Estimated by a model fitted to DFT

crystal  method  remark  work of separation W_sep [J/m2]
fcc Co(100)/α-BiTaO4(010) interface  ML-estimated r²SCAN+rVV10  this method failed a lab check: work of separation  0.41
P63/mcm Mn5Ge3(10-10) on P63/mmc Ru(10-11)  ML-estimated r²SCAN+rVV10  -  4.08
Pbcn Mo2C(010) on Pm-3m TbHg(110)  ML-estimated r²SCAN+rVV10  -  3.32
tetragonal Pd4S(110)/cubic GaAs(100) interface  ML-estimated r²SCAN+rVV10  this method failed a lab check: work of separation  2.33
Sb(0001) on HfO2(001) (tetragonal zirconia structure)  ML-estimated r²SCAN+rVV10  this method failed a lab check: a work of adhesion's change between two substrates  0.33
Fm-3m Ag(110) on P63mc CdBr2(0001)  ML-estimated r²SCAN+rVV10  this method failed a lab check: work of separation  0.41
PbFCl-type NdOCl(001)/rhombohedral Al2O3(0001) interface  ML-estimated r²SCAN+rVV10  -  0.56
fcc Pt(111)/cubic Fe(100) interface  ML-estimated r²SCAN+rVV10  -  4.96
L10 MnPt(101)/cubic ZrIr3(111) interface  ML-estimated r²SCAN+rVV10  -  4.69
cubic Ta3Al2C(110)/hcp Os(0001) interface  ML-estimated r²SCAN+rVV10  -  4.9
Ce(001)/AlN(10−10) (wurtzite type) stack  ML-estimated r²SCAN+rVV10  this method failed its lab check  2.24
tetragonal Hf3Si2(110)/cubic Rb2PbCl6(110) interface  ML-estimated r²SCAN+rVV10  this method failed a lab check: work of separation  3.2
cubic CoSi2(111)/trigonal BaMg2P2(0001) interface  ML-estimated r²SCAN+rVV10  this method failed a lab check: work of separation  1.37
anti-ThCr2Si2-type Gd2BiO2(101)/TiO2(100) [P4_2/mnm] interface  ML-estimated r²SCAN+rVV10  this method failed a lab check: work of separation  1.65
tetragonal NbPd3(101)/trigonal CaMg2Bi2(10-11) interface  ML-estimated r²SCAN+rVV10  this method failed a lab check: work of separation  1.97
orthorhombic TiSi(210)/rock-salt TbTe(100) interface  ML-estimated r²SCAN+rVV10  -  1.19
Tl(0001)/HfSi2(101) (C49 type) stack  ML-estimated r²SCAN+rVV10  this method has passed no lab check, and failed one on pairs that react  1.31
tetragonal VNi3(112)/monoclinic NbSe3(10-1) interface  ML-estimated r²SCAN+rVV10  -  1.61
F-43m GaSb(100) on F-43m ScPtSb(100)  ML-estimated r²SCAN+rVV10  -  1.97
hexagonal La(0001)/trigonal PtSe2(0001) interface  ML-estimated r²SCAN+rVV10  -  2.14
orthorhombic Sb2Se3(100)/orthorhombic SrSnO3(001) interface  ML-estimated r²SCAN+rVV10  -  0.63
Al(111)/LaGaO3(120) (orthorhombic perovskite type) stack  ML-estimated r²SCAN+rVV10  this method failed a lab check: a work of adhesion's change between two substrates  1.24
tetragonal TaMoN(001)/rhombohedral Bi(01-12) interface  ML-estimated r²SCAN+rVV10  -  1.01
Fm-3m SrO(100) on Fm-3m MgS(100)  ML-estimated r²SCAN+rVV10  -  1.11
orthorhombic Ca3SiO(001)/fluorite CaF2(110) interface  ML-estimated r²SCAN+rVV10  -  1.26
hexagonal Ta2AlC(0001)/β′-TaRu(110) interface  ML-estimated r²SCAN+rVV10  -  5.83
cubic NaCl(100)/tetragonal Cu2ZnSnSe4(100) interface  ML-estimated r²SCAN+rVV10  -  0.17
Fd-3m LaMg2(100) on Fm-3m CoSi2(111)  ML-estimated r²SCAN+rVV10  -  2.77
rock-salt HoAs(100)/cubic MgS(100) interface  ML-estimated r²SCAN+rVV10  this method failed a lab check: work of separation  0.55
hexagonal GaN(10-10)/cubic AgSbF6(110) interface  ML-estimated r²SCAN+rVV10  -  0.82
Ce(111)/SrF2(111) (fluorite type) stack  ML-estimated r²SCAN+rVV10  this method failed a lab check: a work of adhesion's change between two substrates  0.63
fcc Pt(100)/orthorhombic Pt2Ge3(100) interface  ML-estimated r²SCAN+rVV10  -  4.07